These calculated values have been blurred a little, so none is exact

| compound | case | method | remark | binding energy (positive if they attract) (N_C(+1) + v_Si(-4) → N_C–v_Si(-3)) [eV] |
|---|---|---|---|---|
| 4H-SiC | nitrogen at a carbon site next to the silicon vacancy | approximate HSE06 | N_C–v_Si can rearrange into a lower defect; v_Si(-4) may not be converged; v_Si can rearrange into a lower defect | 3.32 |